Rough figures, taken from calculations and perturbed at random.

In this work, the conduction band offset (second layer relative to the first layer) for In0.0625Al0.9375N/Al0.8125Ga0.1875N on GaN(0001) at the approximate HSE06+SOC level is 0.0 eV.
The table lists the approximate r2SCAN upper bound for the barrier height of long-range 3-D migration for Co_{i} diffusion in silicon carbide (SiC) (P63mc, #186, 4H, charge state 0, unpaired electrons: 1) as 2.44 eV.
The value we adopt for the approximate PBE0 pairing energy (energy released on pairing) for Hf_{La} (q = -1) + Y_{La} (q = 0) → (Hf_{La}–Y_{La}) (q = -1) of the Hf_{La}–Y_{La} pair in hexagonal lanthanum oxide is -0.1 eV.
The approximate r2SCAN with HSE06 band edges prediction for the φBp of a crystalline AlMg electrode on a-Al2O3 (remark: a learned potential made the glass; doubtful) is 5.2 eV.
Going by approximate HSE06, the (3-/2-) CTL above the VBM for the Cd_{Ga}–V_{Ga} pair in wurtzite gallium nitride (remark: Cd_Ga–v_Ga can rearrange into a lower defect) should be about 2.11 eV.
Checked the approximate HSE06+SOC conduction band offset (second layer relative to the first layer) for AlAs0.3125Sb0.6875/InAs0.8125Sb0.1875 on InAs(001) and got -1.16 eV.
At the approximate HSE06 level, the E_seg (relative to bulk GaAs) for Bi in place of As or P at the interface of In0.5Ga0.5P on GaAs(001) (1.56×10¹⁴ per cm²) is 0.00 eV.
In the case of CuS2 on a Ge (001) substrate (remark: this method failed its lab check), the φBn from approximate r2SCAN with HSE06 band edges is 0.4 eV.
Property: (-/0) CTL below the CBM; system: C on Si's site next to interstitial H in 4H-SiC (P63mc); approximate HSE06 value: about 0.69 eV.
Next is substitutional Te on Ge or Si sites at the Si0.75Ge0.25/Si(110) interface (1.19×10¹⁴ per cm²) (remark: the alloy is an ordered stand-in), where approximate HSE06 puts the E_seg (relative to bulk Si0.75Ge0.25) at about 0.01 eV.
The approximate r2SCAN value of the ΔE_seg (deepest site) for Ir in Ta at 550 K is -0.29 eV.
Next is TaRu on a 3C-SiC (110) substrate (remark: this method failed its lab check), where approximate r2SCAN with HSE06 band edges puts the φBp at 1.6 eV.
Within approximate HSE06+SOC, the conduction band offset (second layer relative to the first layer) for Al0.6875Ga0.3125Sb/In0.0625Al0.9375Sb on InAs(001) comes to 0.07 eV.
The valence band offset (bottom layer relative to the top layer) obtained with approximate r2SCAN+rVV10 with HSE06 band edges for monolayer BiOI stacked on monolayer WS2 (remark: this method failed a lab check: barrier for holes) is about 0.96 eV.
